Estimated by a model fitted to DFT

With ML-estimated r2SCAN+rVV10, we obtain for I-42m V3S(110) on Pm-3m RuAl(100) a work of separation of 4.7 J/m².
With ML-estimated r2SCAN+rVV10, we obtain for Pnma Cr3C(010) on Pnma NiGe(011) a work of separation of 4 J/m².
Calculations on trigonal Ta2C(10-10) deposited on cubic LaPd3(110) with ML-estimated r2SCAN+rVV10 yield a work of separation of 4.3 J/m².
Calculations on orthorhombic LaCrO3(001) deposited on cubic GaAs(110) with ML-estimated r2SCAN+rVV10 yield a work of separation of 1.6 J/m².
Calculations on α-Pt2Si(101) deposited on hexagonal ScTe(10-10) with ML-estimated r2SCAN+rVV10 yield a work of separation of 1.4 J/m².
Calculations on R-3m HgIn(01-12) on Fd-3m TiW(100) [bcc (100)] with ML-estimated r2SCAN+rVV10 yield a work of separation of 2.6 J/m².
Calculations on tetragonal K2PdCl4(001) deposited on monoclinic BiVO4(010) with ML-estimated r2SCAN+rVV10 yield a work of separation of 0.2 J/m².
With ML-estimated r2SCAN+rVV10, we obtain for bcc K(110) deposited on cubic TiCoSb(110) (remark: this method failed a lab check: work of separation) a work of separation of 1.1 J/m².
Calculations on hexagonal Ta4AlC3(0001) deposited on cubic GaN(100) with ML-estimated r2SCAN+rVV10 (remark: this method failed a lab check: work of separation) yield a work of separation of 5.3 J/m².
Calculations on hexagonal Mg(0001) deposited on monoclinic YTaO4(010) with ML-estimated r2SCAN+rVV10 (remark: this method failed a lab check: work of separation) yield a work of separation of 0.6 J/m².
Calculations on hexagonal Be(0001) deposited on cubic LuRh2(111) with ML-estimated r2SCAN+rVV10 yield a work of separation of 4.4 J/m².
Calculations on tetragonal VNi3(001) deposited on cubic V3Ge(100) with ML-estimated r2SCAN+rVV10 yield a work of separation of 5 J/m².